# Approximate values from a learned model for materials that may not exist

Task: estimate the ML-r2SCAN+rVV10 result for a neutral lithium-site vacancy in Li₄Sn₃Se₈ (lithium tin selenide) (space group R3̄m, rhombohedral) (Li-rich).
Answer: defect formation energy 2.95 eV

Task: estimate the ML-DFT (r2SCAN) result for a neutral platinum-site vacancy in intermetallic RuPt₂ (space group P4/nmm, tetragonal) (Pt-rich).
Answer: defect formation energy 1.25 eV